Machine-learning estimates, not calculations

## tin(100) grown on niobium phosphide (101)
ML-predicted r²SCAN+rVV10 results
work of separation: 1.96 J/m^2

## Pm-3m RuAl(110) on P-3m1 Ba3MgNb2O9(01-11)
ML-predicted r²SCAN+rVV10 results
remark: this method failed a lab check: work of separation
work of separation: 1.64 J/m^2

## tungsten disulfide (0001) grown on potassium bromide (100)
ML-predicted r²SCAN+rVV10 results
work of separation: 0.22 J/m^2

## tetragonal yttrium disilicide (101) grown on HoMg(100)
ML-predicted r²SCAN+rVV10 results
work of separation: 2.71 J/m^2

## Pb(001) on NbB(010) (CrB structure)
ML-predicted r²SCAN+rVV10 results
remark: this method has passed no lab check, and failed one on pairs that react
work of separation: 2.16 J/m^2

## hafnium carbide (100) grown on thallium bismuth telluride (0001)
ML-predicted r²SCAN+rVV10 results
remark: this method failed a lab check: work of separation
work of separation: 0.46 J/m^2

## Hf₃Ge₂(110) grown on lithium(110)
ML-predicted r²SCAN+rVV10 results
work of separation: 2.12 J/m^2

## NdMg₂(110) grown on cesium auride (110)
ML-predicted r²SCAN+rVV10 results
remark: this method failed a lab check: work of separation
work of separation: 1.08 J/m^2

## Pnma BaBr2(100) on F-43m CdTe(110)
ML-predicted r²SCAN+rVV10 results
work of separation: 0.37 J/m^2

## lithium antimonide (100) grown on titanium dioxide (100) (P4₂/mnm)
ML-predicted r²SCAN+rVV10 results
work of separation: 1.3 J/m^2

## P-3m1 Ni2In3(0001) on Fm-3m Rh2P(111)
ML-predicted r²SCAN+rVV10 results
work of separation: 2.25 J/m^2

## beryllium(0001)/silica(0001) (quartz type)
ML-predicted r²SCAN+rVV10 results
remark: this method failed a lab check: a work of adhesion's change between two substrates
work of separation: 0.15 J/m^2

## Fm-3m Co(110) on Pnnm PtGe2(010)
ML-predicted r²SCAN+rVV10 results
work of separation: 3.04 J/m^2

## ditungsten carbide (010) grown on Ta₂GaC(0001)
ML-predicted r²SCAN+rVV10 results
work of separation: 5.62 J/m^2

## Hf₃Ge(110) grown on hexagonal gallium nitride (101̄0)
ML-predicted r²SCAN+rVV10 results
remark: this method failed a lab check: work of separation
work of separation: 3.29 J/m^2

## I4/mmm In(001) on Fm-3m Rb2Se(111)
ML-predicted r²SCAN+rVV10 results
remark: this method failed a lab check: work of separation
work of separation: 0.49 J/m^2

## Co₂MnSi(110) grown on tantalum hemicarbide (0001)
ML-predicted r²SCAN+rVV10 results
work of separation: 4.93 J/m^2

## P63/mmc PtSb(10-10) on Pm-3n Mo3Si(110)
ML-predicted r²SCAN+rVV10 results
work of separation: 3.3 J/m^2

## Fm-3m Al(110) on C2/m SrBi2O4(100)
ML-predicted r²SCAN+rVV10 results
remark: this method failed a lab check: work of separation
work of separation: 0.61 J/m^2

## chromium monoboride (111) grown on lithium iodide (100)
ML-predicted r²SCAN+rVV10 results
remark: this method failed a lab check: work of separation
work of separation: 0.53 J/m^2

## P63/mmc Mg(0001) on Pnma GeS(100)
ML-predicted r²SCAN+rVV10 results
remark: this method failed a lab check: work of separation
work of separation: 0.6 J/m^2

## Ir(001) on HfC(110) (rock salt structure)
ML-predicted r²SCAN+rVV10 results
remark: this method has passed no lab check, and failed one on pairs that react
work of separation: 5.51 J/m^2

## Pnma SrH2(011) on P21/m TiS3(001)
ML-predicted r²SCAN+rVV10 results
work of separation: 0.48 J/m^2

## Pnma LaAsTe(001) on P63/mmc MoSe2(0001)
ML-predicted r²SCAN+rVV10 results
work of separation: 0.36 J/m^2

## holmium monotelluride (100) grown on scandium monosilicide (010)
ML-predicted r²SCAN+rVV10 results
work of separation: 1.2 J/m^2

## P63/mmc Ru(0001) on F-43m BeS(110)
ML-predicted r²SCAN+rVV10 results
remark: this method failed a lab check: work of separation
work of separation: 1.78 J/m^2

## Im-3m Ta(110) on Pm-3m TaIr3(111)
ML-predicted r²SCAN+rVV10 results
work of separation: 5.67 J/m^2

## yttrium tetraboride (001) grown on VTc(111)
ML-predicted r²SCAN+rVV10 results
work of separation: 4.98 J/m^2

## Fd-3m LuRh2(100) on Fm-3m PbTe(100)
ML-predicted r²SCAN+rVV10 results
remark: this method failed a lab check: work of separation
work of separation: 1.96 J/m^2

## ruthenium aluminide (110) grown on copper indium telluride (110)
ML-predicted r²SCAN+rVV10 results
remark: this method failed a lab check: work of separation
work of separation: 2.01 J/m^2

## gold(100) grown on Rb₂P₃(111)
ML-predicted r²SCAN+rVV10 results
remark: this method failed a lab check: work of separation
work of separation: 0.93 J/m^2

## Ba₃GeO(010) grown on copper zinc germanium sulfide (001)
ML-predicted r²SCAN+rVV10 results
work of separation: 1.13 J/m^2